trigold nitride (Au3N) (Pm-3m, cubic), Va_Au migration, ion charge: 1, path: the easiest
functional: ML-HSE06 on a learned potential's paths
E_mig: 0.6 eV

Ge6Ir4Te3S3 (R-3)
functional: ML-r²SCAN+rVV10
predicted E_gap: 0.9 eV

La6SiP4 (Cmcm, orthorhombic)
functional: ML-r²SCAN+rVV10
G: 34 GPa

Ra3Ti2Mo3O16 (I41/a)
functional: ML-DFT-r2SCAN
effective mass of holes: 8 m_e

largely disordered Pb3Ti gate on a-SiO2
functional: ML-DFT-r2SCAN
remark: a learned potential made the glass
work per unit area to separate the interface without relaxation: 0.2 J m⁻²

SrCaNbYO6 (P1)
functional: ML-r²SCAN+U
effective mass of holes: 5 m_e

K2Pt3Se4 (Fmmm, orthorhombic), neutral Va_Se, Se-rich conditions
functional: ML-DFT-r2SCAN
E_form: 2.4 eV

4H-SiC with an a-Si0.7Sc0.3O1.35N0.34 overlayer
functional: ML-r²SCAN with hybrid band edges
remark: a learned potential made the glass; this method failed a lab check
conduction-band offset (insulator minus the semiconductor): 2.0 eV

amorphous zirconium lead aluminum oxide (Pb/(Zr+Pb+Al) = 0.22, Al/(Zr+Pb+Al) = 0.2)
functional: ML-r²SCAN with HSE06's shift
remark: a learned potential made the glass; this method failed a lab check
predicted Tauc band gap: 4.0 eV

RbMg2CoFeS5 (C2, monoclinic)
functional: ML-DFT-r2SCAN
K0: 32 GPa

Mn4In11 (P-1, triclinic), In–Mn antisite pair, charge: 0
functional: ML-DFT-r2SCAN
defect formation energy E_form of a closely spaced antisite pair: 0.8 eV

HfRh4B2 (Cmmm, orthorhombic)
functional: ML-DFT-r2SCAN
plasma frequency: 5.0 eV

P63/mmc NiAs(10-11) on R-3m RbDyO2(0001)
functional: ML-r²SCAN+rVV10
remark: this method failed a lab check
ideal work of separation (W_sep): 0.5 J m⁻²

CaGa2O4 (Pnma)
functional: ML-DFT-r2SCAN
κL (avg., isotopically pure, 300 K, r2SCAN-BTE): 8 W/m·K

Sr(AsF6)F (P-1, triclinic), for T = 300 K
functional: ML-DFT-r2SCAN
isotopically pure lattice thermal conductivity: 0.9 W/m·K

amorphous Ge63Li37 oxide
functional: ML-r²SCAN+rVV10
remark: a learned potential made the glass
E: 68 GPa

La6N3S4Cl (Pnma)
functional: ML-r²SCAN+rVV10
conduction-band effective mass: 1.3 m_e

barium difluoride (BaF2) (Fm-3m, cubic), Na_Ba
functional: ML-DD-RSH-CAM
remark: further charges may be stable
acceptor ionization energy (-/0): 3.9 eV

bismuth diselenide (BiSe2) (C2/m, monoclinic), F_Se
functional: ML-DD-RSH-CAM
remark: further charges may be stable
(0/+) donor level above the valence band: 1.1 eV

amorphous zinc tin silicon oxide (Sn/(Zn+Sn+Si) = 0.39, Si/(Zn+Sn+Si) = 0.15)
functional: ML-r²SCAN+rVV10
remark: a learned potential made the glass
dens.: 5.6 g/cc

Rh7Sb3 (P21/m, monoclinic), (001)-oriented surface
functional: ML-RPBE
ΔE_ads(CO) at the RPBE level: -1.8 eV

CaZr4(AsO4)6 (R-3), (10-14) surface, from the bulk band edges
functional: ML-DFT-HSE06
E_vac − E_VBM: 8.6 eV

Ta (110)/TaN-terminated Ta2N (−12−11)
functional: ML-r²SCAN+rVV10
remark: this method failed a lab check
separation work: 4.6 J m⁻²

YIn3O6 (Pmc21, orthorhombic)
functional: ML-DFT-r2SCAN
formation enthalpy: -2.3 eV atom⁻¹